Estimated by a model fitted to DFT

P63mc Ru7B3(10-10)/Fm-3m Pt(111) interface by surrogate r2SCAN+rVV10 -> work of separation (WoS) 4.23 J m⁻²
P3121 IrGe4(10-11) on F-43m BP(110) by surrogate r2SCAN+rVV10 (remark: this method failed a lab check: work of separation) -> work of separation (WoS) 1.77 J m⁻²
P-6m2 ZrTe(11-20)/P4/mmm FePt(001) interface by surrogate r2SCAN+rVV10 -> work of separation (WoS) 2.8 J m⁻²
Im-3m K(111)/Imm2 Cu2GeTe3(101) interface by surrogate r2SCAN+rVV10 -> work of separation (WoS) 1.04 J m⁻²
P-6m2 MoC(10-10)/C2/m Gd3BiO3(100) interface by surrogate r2SCAN+rVV10 (remark: this method failed a lab check: work of separation) -> work of separation (WoS) 2.49 J m⁻²
P42/mnm RuO2(100)/Fm-3m Ag(100) interface by surrogate r2SCAN+rVV10 -> work of separation (WoS) 1.26 J m⁻²
Cmcm LaRh(010)/P4/mmm MnIr(110) interface by surrogate r2SCAN+rVV10 -> work of separation (WoS) 2.77 J m⁻²
Cmcm V2B3(010)/Pnma Cr3C2(001) interface by surrogate r2SCAN+rVV10 -> work of separation (WoS) 4.86 J m⁻²
P-31m Ta2N(10-10)/R-3 CaSnO3(0001) interface by surrogate r2SCAN+rVV10 (remark: this method failed a lab check: work of separation) -> work of separation (WoS) 1.42 J m⁻²
I4/mmm Y2BiO2(001)/I4/mmm Bi2O2Se(103) interface by surrogate r2SCAN+rVV10 (remark: this method failed a lab check: work of separation) -> work of separation (WoS) 2.36 J m⁻²
Pnma PdSi(011)/P63/m Nb3Te4(10-10) interface by surrogate r2SCAN+rVV10 -> work of separation (WoS) 1.52 J m⁻²
P2/c ScTaO4(110)/P42/mnm GeO2(110) interface by surrogate r2SCAN+rVV10 -> work of separation (WoS) 0.98 J m⁻²